Crystal & Space group & System & Theory & Remark & Result \\
\hline
hexagonal intermetallic Ti$_{6}$VGa & P$\bar{6}$m2 & - & ML-r²SCAN & - & first (lowest) plasmon energy 16.3 eV \\
NaLuW2O8 & P2/c & - & ML-r²SCAN & - & elastic stiffness C44 43.0 GPa \\
ZnPt & Pm-3m & (210) surface & ML-r²SCAN & - & direction-averaged surface stress (tensile positive) 2.87 N/m \\
La2NiRh & Amm2 & - & ML-r²SCAN & - & absolute value of the spin polarization at E$_{F}$ 5.0 % \\
tetragonal Bi1 Ga4 K2 P3 Y2 & I$\bar{4}$ & - & ML-r²SCAN & - & sound velocity v$_{T}$ (shear mode) 2.51 km/s \\
P4/mbm Hf3Ge2(110) on Fm-3m PbSe(100), fit 2 & - & - & ML-r²SCAN+rVV10 with HSE06 band edges & this method failed a lab check & p-type SBH 0.31 eV \\
Na2CePtAu2Br10Cl2 & P21/m & - & ML-r²SCAN+SOC & - & E$_{g}$ (r2SCAN+SOC) 0.41 eV \\
monoclinic C1 Hf8 O46 Rh14 Zn7 & P2$_{1}$/m & - & ML-r²SCAN+rVV10 & - & ρ$_{calc}$ 8.08 g/cm^3 \\
monoclinic AuTiF$_{6}$ (gold titanium fluoride) & C2/m & - & ML-r²SCAN+U & - & highest longitudinal-optic mode frequency at the Brillouin zone centre 712 cm^-1 \\
hexagonal intermetallic SrRh$_{2}$Ga$_{3}$ & P6/mmm & - & ML-r²SCAN & - & ρ$_{calc}$ 7.58 g/cm^3 \\
rhombohedral B6 Ca1 Mg2 O12 & R$\bar{3}$c & - & ML-r²SCAN & - & Debye temperature Θ$_{D}$ based on the mean phonon frequency ⟨ω⟩ 1187 K \\
orthorhombic Fe3 H6 Na1 O14 Se2 & Ama2 & - & ML-r²SCAN+U & - & elastic stiffness C13 36 GPa \\
cubic Y$_{6}$Mg$_{23}$Sb (yttrium magnesium antimonide) & Fm$\bar{3}$m & - & ML-r²SCAN & - & average acoustic velocity 3.29 km/s \\
PtIn$_{2}$(111) [Fm$\bar{3}$m]/CaO(100) [Fm$\bar{3}$m] & - & - & ML-r²SCAN+rVV10 with HSE06 band edges & this method failed a lab check & p-type SBH 2.91 eV \\
ZrCuSb & F-43m & - & ML-r²SCAN & - & C$_{abs}$/V of a small sphere in water (700–1350 nm) 6.61 μm²/μm³ \\
NiAlPS & P63/mmc & - & ML-r²SCAN & - & magnetic moment per atom 0.000 μB/atom \\